Estimates from a network trained on simulations for known or invented materials

FeNi/ZrO2 stack / ML-r²SCAN (remark: a learned potential made the glass) / work per unit area to separate the interface without relaxation: 1.96 J/m2
largely disordered AuRu on amorphous ZrO2 with 7 O/nm² between them / ML-r²SCAN (remark: a learned potential made the glass) / work per unit area to separate the interface without relaxation: 2.37 J/m2
Mn3La/Al2O3 stack, with 2 O/nm² at the interface / ML-r²SCAN (remark: a learned potential made the glass) / work per unit area to separate the interface without relaxation: 2.56 J/m2
crystalline Mo3ScN4/HfO2 stack / ML-r²SCAN (remark: a learned potential made the glass) / work per unit area to separate the interface without relaxation: 2.17 J/m2
largely disordered Sc3Pt/HfSiO4 stack / ML-r²SCAN (remark: a learned potential made the glass) / work per unit area to separate the interface without relaxation: 3.59 J/m2
Ni3Bi/Al2O3 stack / ML-r²SCAN (remark: a learned potential made the glass) / work per unit area to separate the interface without relaxation: 0.21 J/m2
FeSb/ZrO2 stack / ML-r²SCAN (remark: a learned potential made the glass) / work per unit area to separate the interface without relaxation: 0.26 J/m2
NbSi/Al2O3 stack / ML-r²SCAN (remark: a learned potential made the glass) / work per unit area to separate the interface without relaxation: 1.27 J/m2
MoPd/HfO2 stack / ML-r²SCAN (remark: a learned potential made the glass) / work per unit area to separate the interface without relaxation: 1.72 J/m2
crystalline OsRu on amorphous Al2O3 / ML-r²SCAN (remark: a learned potential made the glass) / work per unit area to separate the interface without relaxation: 1.39 J/m2
largely disordered Ir3La/HfSiO4 stack, with 4.5 O/nm² at the interface / ML-r²SCAN (remark: a learned potential made the glass) / work per unit area to separate the interface without relaxation: 2.06 J/m2
Os3Cd/Al2O3 stack / ML-r²SCAN (remark: a learned potential made the glass) / work per unit area to separate the interface without relaxation: 0.88 J/m2
crystalline CuRh/HfO2 stack / ML-r²SCAN (remark: a learned potential made the glass) / work per unit area to separate the interface without relaxation: 1.23 J/m2
HfPd on amorphous HfO2 / ML-r²SCAN (remark: a learned potential made the glass) / work per unit area to separate the interface without relaxation: 3.28 J/m2
Pd3Ti/Al2O3 stack / ML-r²SCAN (remark: a learned potential made the glass) / work per unit area to separate the interface without relaxation: 1.51 J/m2
crystalline AlMo on amorphous SiO2 / ML-r²SCAN (remark: a learned potential made the glass) / work per unit area to separate the interface without relaxation: 1.19 J/m2
Rh on amorphous Al2O3 with 7 O/nm² between them / ML-r²SCAN (remark: a learned potential made the glass) / work per unit area to separate the interface without relaxation: 1.48 J/m2
largely disordered AgHf/ZrO2 stack / ML-r²SCAN (remark: a learned potential made the glass) / work per unit area to separate the interface without relaxation: 3.59 J/m2
Os3V/HfO2 stack / ML-r²SCAN (remark: a learned potential made the glass) / work per unit area to separate the interface without relaxation: 2.69 J/m2
Pt3Sn/HfSiO4 stack / ML-r²SCAN (remark: a learned potential made the glass) / work per unit area to separate the interface without relaxation: 0.56 J/m2
Pt3Rh/Al2O3 stack, with 4.5 O/nm² at the interface / ML-r²SCAN (remark: a learned potential made the glass) / work per unit area to separate the interface without relaxation: 1.65 J/m2
crystalline Cu/SiO2 stack / ML-r²SCAN (remark: a learned potential made the glass) / work per unit area to separate the interface without relaxation: 0.25 J/m2
crystalline Ga3Ir on amorphous HfO2 with 7 O/nm² between them / ML-r²SCAN (remark: a learned potential made the glass) / work per unit area to separate the interface without relaxation: 2.88 J/m2
crystalline W3TiN4/HfSiO4 stack / ML-r²SCAN (remark: a learned potential made the glass) / work per unit area to separate the interface without relaxation: 0.93 J/m2